The following values are all machine-learning estimates of the named functional's results, rather than calculations or measurements. Some random noise has been added.

In estimated r2SCAN, the segregation energy associated with an extra Na atom between lattice sites in the interfacial region of Ca (fcc)/Si(110) (remark: an idealized interface) is -1.7 eV.
In estimated r2SCAN+rVV10, the relaxed work of separation (impurity left on the energetically preferred surface) associated with a film of Tl(0001) on MoSi2(101) (molybdenum disilicide structure) with 13.8 B atoms per square nanometre at the interface (remark: this method has passed no lab check, and failed one on pairs that react) is 0.9 J/m2.
For Sb(0001) in contact with TaN-ended ε-TaN-type TaN(11-21) across an interface containing Zr at 10.7 atoms per nm² (remark: this method has passed no lab check, and failed one on pairs that react), the estimated r2SCAN+rVV10 relaxed work of separation is about 3.2 J/m2.
Note on the vanadium-on-Si substitution with substitutional Sb on the Si site as its nearest neighbour in Si: neutral-pair binding energy with estimated HSE06 is about 1.3 eV.
At the estimated r2SCAN level, the interfacial dopant segregation energy for Te substituting for Si at the interface of Si(001) with an overlayer of PtGe (MnP type) (remark: an idealized interface) is -1.40 eV.
Within the estimated r2SCAN approximation, the best-site segregation energy for interstitial S at the Ge(111) face beneath a layer of Mo3Si (A15) (remark: an idealized interface) takes the value -1.90 eV.
For a system consisting of cubic BN with the Cu_i defect sitting right next to interstitial vanadium, the estimated HSE06 binding energy (energy released when two neutral defects form a neutral pair) is about 2.8 eV.
Based on estimated HSE06, the neutral complex binding energy for SiGe containing the Ru_i defect and an interstitial F atom as nearest neighbours is estimated at 1.0 eV.
In the estimated HSE06 description of the defect in silicon made by adding the Mo_i defect to a monovacancy with three Ga substituted in its first shell (remark: all defects neutral), the interstitial-to-cluster binding energy is about 2.1 eV.
At the estimated HSE06 level, the binding energy for Si (Fd-3m) containing the Mo interstitial and interstitial Co as nearest neighbours (remark: all defects neutral) is 1.0 eV.
For S at a site normally held by Si at the interface that Si(110) forms with PtSn4 (remark: an idealized interface), we find the estimated r2SCAN dopant segregation energy to be -2.65 eV.
Using estimated HSE06, we find that the defect-pair binding energy for the O_As substitutional defect and N occupying one As site in adjacent positions in the zinc-blende AlAs lattice (remark: all defects neutral) is 1.0 eV.
The table lists the estimated r2SCAN+rVV10 separation energy per unit area (after relaxation, impurity kept on the side that minimizes the energy) for the Pd(001)/Sr-ended orthorhombic perovskite-type SrSnO3(010) junction incorporating F at a coverage of 0.89 ML (remark: this method failed a lab check: a work of adhesion's change between two substrates) as 2.0 J/m2.
The estimated HSE06 defect-pair binding energy (all species neutral, positive for attraction) for a pair of adjacent defects in germanium comprising an interstitial N atom and the Y-on-Ge substitution is 2.09 eV.
In the case of rock salt-type TaN(110) covered first with Cl at a dose of 8.6e14 cm^-2 and then with NiAl(110) (remark: not checked against measurements), the work of separation (relaxed separated slabs minus the joined interface, per unit area, with the impurity on its preferred side) from estimated r2SCAN is about 0.4 J/m2.
Using estimated r2SCAN, we find that the segregation energy (best interface site versus semiconductor bulk, negative values favour pile-up) for C occupying one Si site at the buried interface of Re-covered Si(111) (remark: an idealized interface) is -1.0 eV.
For a system consisting of the 1NN complex of substitutional Nb on the Ge site with Si on the Ge sublattice in Ge, the estimated HSE06 binding energy (cost of moving the two defects far apart, all species neutral) is 0.1 eV.
[estimated r2SCAN+rVV10] The interfacial work of separation for a film of Au(111) on MoN-ended δ-MoN-type MoN(11-20) with Ti at 3.6 atoms per nm² at the interface (remark: this method has passed no lab check, and failed one on pairs that react) is 3.0 J/m².
